ML-HSE06 with spin–orbit coupling predicts that the interface of InxAl1−xAs (x = 0.8125) with In0.4375Al0.0625Ga0.5As (substrate: Al0.4375Ga0.5625As(001)) (remark: this method failed a lab check) has a CBO (In0.4375Al0.0625Ga0.5As − In0.8125Al0.1875As) of 0.07 eV.
ML-HSE06 with spin–orbit coupling gives Al0.4375Ga0.5625As/AlAs0.9375Sb0.0625 on Zn0.6875Cd0.3125Se(001) (remark: this method failed a lab check) a CBO (AlAs0.9375Sb0.0625 − Al0.4375Ga0.5625As) of -0.13 eV.
ML-HSE06 with spin–orbit coupling predicts that the interface of AlxGa1−xP (x = 0.8125) with GaP (substrate: GaAs(001)) (remark: this method failed a lab check) has a CBO (GaP − Al0.8125Ga0.1875P) of 0.24 eV.
ML-HSE06 with spin–orbit coupling gives the interface of ZnxCd1−xSe (x = 0.3125) with In0.25Al0.25Ga0.5Sb (substrate: InP(001)) (remark: this method failed a lab check) a CBO (In0.25Al0.25Ga0.5Sb − Zn0.3125Cd0.6875Se) of 0.76 eV.
ML-HSE06 with spin–orbit coupling gives the interface of In0.625Al0.0625Ga0.3125P with InxAl1−xP (x = 0.6875) (substrate: GaAs(001)) (remark: this method failed a lab check) a CBO (In0.6875Al0.3125P − In0.625Al0.0625Ga0.3125P) of 0.20 eV.
ML-HSE06 with spin–orbit coupling predicts that InAs0.125P0.875/GaAs0.875P0.125 on InP(001) (remark: this method failed a lab check) has a CBO (GaAs0.875P0.125 − InAs0.125P0.875) of 0.02 eV.
ML-HSE06 with spin–orbit coupling predicts that the interface of HgxZn1−xSe (x = 0.1875) with As (substrate: Si0.875Ge0.125(001)) (remark: this method failed a lab check) has a CBO (As − Hg0.1875Zn0.8125Se) of 0.24 eV.
ML-HSE06 with spin–orbit coupling gives the interface of In0.5Ga0.5As0.9375P0.0625 with In0.375Al0.25Ga0.375As (substrate: GaSb(001)) (remark: this method failed a lab check) a CBO (In0.375Al0.25Ga0.375As − In0.5Ga0.5As0.9375P0.0625) of 0.25 eV.
ML-HSE06 with spin–orbit coupling predicts that the interface of Si1−xSnx (x = 0.03125) with Si0.125Ge0.84375Sn0.03125 (substrate: Si(110)) (remark: this method failed a lab check) has a CBO (Si0.125Ge0.84375Sn0.03125 − Si0.96875Sn0.03125) of 0.09 eV.
ML-HSE06 with spin–orbit coupling predicts that the interface of InAs with InxGa1−xSb (x = 0.25) (substrate: AlSb(001)) (remark: this method failed a lab check) has a CBO (In0.25Ga0.75Sb − InAs) of 0.75 eV.
ML-HSE06 with spin–orbit coupling predicts that Al0.125Ga0.875As0.5P0.5/GaAs0.8125Sb0.1875 on GaAs(110) (remark: this method failed a lab check) has a CBO (GaAs0.8125Sb0.1875 − Al0.125Ga0.875As0.5P0.5) of -0.20 eV.
ML-HSE06 with spin–orbit coupling gives the interface of Si1−xGex (x = 0.46875) with AlAs1−xPx (x = 0.4375) (substrate: Si(110)) (remark: this method failed a lab check) a CBO (AlAs0.5625P0.4375 − Si0.53125Ge0.46875) of -0.14 eV.
ML-HSE06 with spin–orbit coupling predicts that the interface of ZnSe1−xTex (x = 0.3125) with InxAl1−xP (x = 0.0625) (substrate: GaAs(110)) (remark: this method failed a lab check) has a CBO (In0.0625Al0.9375P − ZnSe0.6875Te0.3125) of -0.22 eV.
ML-HSE06 with spin–orbit coupling predicts that the interface of ZnxMg1−xS (x = 0.6875) with Mg0.8125Hg0.1875S0.75Se0.25 (substrate: AlAs0.5625P0.4375(001)) (remark: this method failed a lab check) has a CBO (Mg0.8125Hg0.1875S0.75Se0.25 − Zn0.6875Mg0.3125S) of -0.56 eV.
ML-HSE06 with spin–orbit coupling predicts that the interface of In0.3125Ga0.6875As0.125Sb0.875 with Al0.9375Ga0.0625As0.8125Sb0.1875 (substrate: InP(001)) (remark: this method failed a lab check) has a CBO (Al0.9375Ga0.0625As0.8125Sb0.1875 − In0.3125Ga0.6875As0.125Sb0.875) of 0.05 eV.
ML-HSE06 with spin–orbit coupling gives the interface of Si1−xGex (x = 0.625) with Si1−xGex (x = 0.125) (substrate: Si(001)) (remark: this method failed a lab check) a CBO (Si0.875Ge0.125 − Si0.375Ge0.625) of -0.18 eV.